Estimated by a model fitted to DFT

{"formula": "rhombohedral perovskite lanthanum aluminate", "case": "calcium-on-lanthanum substitution paired with an indium-on-aluminum substitution (CaLa–InAl)", "xc": "ML-predicted HSE06", "Eb ((Ca_La–In_Al)^-1 formed from Ca_La^-1 + In_Al^0, isolated defects minus complex) [eV]": 0.05}
{"formula": "monoclinic HZO", "sg": "Pc, no. 7", "case": "rhenium-on-zirconium substitution paired with a sulfur-on-oxygen substitution (ReZr–SO), ordered alloy", "xc": "ML-predicted HSE06", "Eb ((Re_Zr–S_O)^+5 formed from Re_Zr^+3 + S_O^+2, isolated defects minus complex) [eV]": -0.37}
{"formula": "HfO2", "sg": "Pca21", "case": "B on Hf's site next to S on O's site", "xc": "surrogate HSE06", "Eb ((B_Hf–S_O)^+3 formed from B_Hf^-1 + S_O^+4, isolated defects minus complex) [eV]": 4.41}
{"formula": "aluminum nitride", "case": "sulfur-on-nitrogen substitution paired with a silicon-on-nitrogen substitution (SN–SiN)", "xc": "ML-predicted HSE06", "Eb ((S_N–Si_N)^+4 formed from S_N^+1 + Si_N^+3, isolated defects minus complex) [eV]": -0.9}
{"formula": "monoclinic ZrO2", "sg": "P21/c", "case": "F on O's site next to Si on O's site", "xc": "ML-estimated HSE06", "Eb ((F_O–Si_O)^-1 formed from F_O^+1 + Si_O^-2, isolated defects minus complex) [eV]": 0.72}
{"formula": "beta-gallium oxide", "case": "sulfur-on-oxygen substitution paired with fluorine at an interstitial site (S_O–F_i)", "xc": "surrogate HSE06", "Eb ((S_O–F_i)^-1 formed from S_O^0 + F_i^-1, isolated defects minus complex) [eV]": 0.25}
{"formula": "gallium nitride", "case": "hafnium-on-gallium substitution paired with a rhenium-on-gallium substitution (HfGa–ReGa)", "xc": "ML-estimated HSE06", "Eb (EF = Ev + Eg/2, isolated defects minus complex) [eV]": -0.24}
{"formula": "β-silicon nitride", "case": "hydrogen at an interstitial site paired with a silicon self-interstitial (H_i–Si_i)", "xc": "ML-predicted HSE06", "Eb ((H_i–Si_i)^-3 formed from H_i^-1 + Si_i^-2, isolated defects minus complex) [eV]": 0.01}
{"formula": "theta-alumina", "sg": "C2/m, no. 12", "case": "rhenium-on-aluminum substitution paired with a zinc-on-aluminum substitution (ReAl–ZnAl)", "xc": "ML-estimated HSE06", "Eb (neutral pair from neutral constituents, isolated defects minus complex) [eV]": 3.72}
{"formula": "zircon (ZrSiO4)", "case": "carbon-on-zirconium substitution paired with a fluorine-on-oxygen substitution (CZr–FO)", "xc": "ML-estimated HSE06", "Eb (neutral pair from neutral constituents, isolated defects minus complex) [eV]": 2.42}
{"formula": "4H-silicon carbide", "case": "germanium-on-silicon substitution paired with cobalt at an interstitial site (Ge_Si–Co_i)", "xc": "ML-estimated HSE06", "Eb ((Ge_Si–Co_i)^-1 formed from Ge_Si^0 + Co_i^-1, isolated defects minus complex) [eV]": 0.06}
{"formula": "c-boron nitride", "case": "nitrogen vacancy paired with chlorine at an interstitial site (V_N–Cl_i)", "xc": "estimated HSE06", "Eb ((V_N–Cl_i)^+1 formed from V_N^+1 + Cl_i^0, isolated defects minus complex) [eV]": 3.69}